| Formula | Theory | Remark | Result |
|---|---|---|---|
| β-(AlxGa1−x)2O3 (x = 0.625)/β-Ga2O3 heterojunction, pseudomorphic on β-Ga2O3(−201) | an ML model of a dielectric-dependent hybrid + spin-orbit coupling | this method failed a lab check | conduction-band offset (β-Ga2O3 minus β-Al1.25Ga0.75O3) -1.04 eV |
| SrSnO3/YScO3 heterojunction, pseudomorphic on LaScO3(001) | an ML model of a dielectric-dependent hybrid + spin-orbit coupling | this method failed a lab check | conduction-band offset (YScO3 minus SrSnO3) 2.91 eV |
| SrSnO3/K0.5Ag0.5NbO3 on K0.5Ag0.5SbO3(001) | an ML model of a dielectric-dependent hybrid + spin-orbit coupling | this method failed a lab check | conduction-band offset (K0.5Ag0.5NbO3 minus SrSnO3) -0.97 eV |
| SrHf0.5Ti0.5O3/Ba0.5Pb0.5ZrO3 on BaZrO3(001) | an ML model of a dielectric-dependent hybrid + spin-orbit coupling | this method failed a lab check | conduction-band offset (Ba0.5Pb0.5ZrO3 minus SrHf0.5Ti0.5O3) 0.57 eV |
| BaxSr1−xTiO3 (x = 0.5)/SrHfxSn1−xO3 (x = 0.75) heterojunction, pseudomorphic on CaHfO3(001) | an ML model of a dielectric-dependent hybrid + spin-orbit coupling | this method failed a lab check | conduction-band offset (SrHf0.75Sn0.25O3 minus Ba0.5Sr0.5TiO3) 2.59 eV |
| KNbO3/BaxPb1−xSnO3 (x = 0.5) heterojunction, pseudomorphic on LSAT(001) | an ML model of a dielectric-dependent hybrid + spin-orbit coupling | this method failed a lab check | conduction-band offset (Ba0.5Pb0.5SnO3 minus KNbO3) 0.54 eV |
| YxBi1−xInO3 (x = 0.5)/PbTiO3 heterojunction, pseudomorphic on BiAl0.75Sc0.25O3(001) | an ML model of a dielectric-dependent hybrid + spin-orbit coupling | this method failed a lab check | conduction-band offset (PbTiO3 minus Y0.5Bi0.5InO3) -1.63 eV |
| β-(AlxGa1−x)2O3 (x = 0.75)/β-(AlxGa1−x)2O3 (x = 0.375) heterojunction, pseudomorphic on β-Ga2O3(−201) | an ML model of a dielectric-dependent hybrid + spin-orbit coupling | this method failed a lab check | conduction-band offset (β-Al0.75Ga1.25O3 minus β-Al1.5Ga0.5O3) -0.63 eV |
| LaGaO3/BaxCa1−xSnO3 (x = 0.5) heterojunction, pseudomorphic on La0.5Bi0.5Al0.25Sc0.75O3(001) | an ML model of a dielectric-dependent hybrid + spin-orbit coupling | this method failed a lab check | conduction-band offset (Ba0.5Ca0.5SnO3 minus LaGaO3) -2.02 eV |
| BiAlO3/Sr0.5Pb0.5Zr0.5Hf0.5O3 on CaZrO3(001) | an ML model of a dielectric-dependent hybrid + spin-orbit coupling | this method failed a lab check | conduction-band offset (Sr0.5Pb0.5Zr0.5Hf0.5O3 minus BiAlO3) 1.58 eV |
| β-Al0.75In0.25GaO3/β-Al1.25In0.25Ga0.5O3 on β-AlIn0.25Ga0.75O3(001) | an ML model of a dielectric-dependent hybrid + spin-orbit coupling | this method failed a lab check | conduction-band offset (β-Al1.25In0.25Ga0.5O3 minus β-Al0.75In0.25GaO3) 0.23 eV |
| AgNbO3/BaZrO3 heterojunction, pseudomorphic on Na0.5Ag0.5SbO3(001) | an ML model of a dielectric-dependent hybrid + spin-orbit coupling | this method failed a lab check | conduction-band offset (BaZrO3 minus AgNbO3) 1.95 eV |
| KxAg1−xTaO3 (x = 0.5)/KTaxSb1−xO3 (x = 0.25) heterojunction, pseudomorphic on SrTiO3(001) | an ML model of a dielectric-dependent hybrid + spin-orbit coupling | this method failed a lab check | conduction-band offset (KTa0.25Sb0.75O3 minus K0.5Ag0.5TaO3) -0.77 eV |
| La0.5Y0.5Al0.5In0.5O3/AgTaO3 heterojunction, pseudomorphic on SrTiO3(001) | an ML model of a dielectric-dependent hybrid + spin-orbit coupling | this method failed a lab check | conduction-band offset (AgTaO3 minus La0.5Y0.5Al0.5In0.5O3) -2.37 eV |
| β-Al1.25In0.25Ga0.5O3/β-Al0.25Ga1.75O3 on β-Al0.75In0.25GaO3(001) | an ML model of a dielectric-dependent hybrid + spin-orbit coupling | this method failed a lab check | conduction-band offset (β-Al0.25Ga1.75O3 minus β-Al1.25In0.25Ga0.5O3) -0.46 eV |
| NaTaO3/LaScO3 heterojunction, pseudomorphic on KNbO3(001) | an ML model of a dielectric-dependent hybrid + spin-orbit coupling | this method failed a lab check | conduction-band offset (LaScO3 minus NaTaO3) 2.27 eV |
| β-(AlxGa1−x)2O3 (x = 0.375)/β-Al0.5In0.25Ga1.25O3 heterojunction, pseudomorphic on β-Al0.5Ga1.5O3(001) | an ML model of a dielectric-dependent hybrid + spin-orbit coupling | this method failed a lab check | conduction-band offset (β-Al0.5In0.25Ga1.25O3 minus β-Al0.75Ga1.25O3) -0.49 eV |
| SrxCa1−xHfO3 (x = 0.5)/KNbO3 heterojunction, pseudomorphic on BaSn0.25Ti0.75O3(001) | an ML model of a dielectric-dependent hybrid + spin-orbit coupling | this method failed a lab check | conduction-band offset (KNbO3 minus Sr0.5Ca0.5HfO3) -3.10 eV |
| LaAlO3/CaZrxTi1−xO3 (x = 0.75) heterojunction, pseudomorphic on KTaO3(001) | an ML model of a dielectric-dependent hybrid + spin-orbit coupling | this method failed a lab check | conduction-band offset (CaZr0.75Ti0.25O3 minus LaAlO3) -0.53 eV |
| β-AlGaO3/β-Ga2O3 heterojunction, pseudomorphic on β-Al1.25In0.5Ga0.25O3(−201) | an ML model of a dielectric-dependent hybrid + spin-orbit coupling | this method failed a lab check | conduction-band offset (β-Ga2O3 minus β-AlGaO3) -0.81 eV |
| β-(AlxGa1−x)2O3 (x = 0.75)/β-AlGaO3 heterojunction, pseudomorphic on β-Al0.5In0.5GaO3(010) | an ML model of a dielectric-dependent hybrid + spin-orbit coupling | this method failed a lab check | conduction-band offset (β-AlGaO3 minus β-Al1.5Ga0.5O3) -0.36 eV |
| Ba0.5Pb0.5Hf0.75Sn0.25O3/KTaO3 heterojunction, pseudomorphic on SrTiO3(001) | an ML model of a dielectric-dependent hybrid + spin-orbit coupling | this method failed a lab check | conduction-band offset (KTaO3 minus Ba0.5Pb0.5Hf0.75Sn0.25O3) -1.05 eV |
| KNbO3/BiInO3 heterojunction, pseudomorphic on BaSn0.5Ge0.5O3(001) | an ML model of a dielectric-dependent hybrid + spin-orbit coupling | this method failed a lab check | conduction-band offset (BiInO3 minus KNbO3) 1.32 eV |
| β-(AlxIn1−x)2O3 (x = 0.75)/β-AlInxGa1−xO3 (x = 0.25) heterojunction, pseudomorphic on β-AlGaO3(−201) | an ML model of a dielectric-dependent hybrid + spin-orbit coupling | this method failed a lab check | conduction-band offset (β-AlIn0.25Ga0.75O3 minus β-Al1.5In0.5O3) -0.33 eV |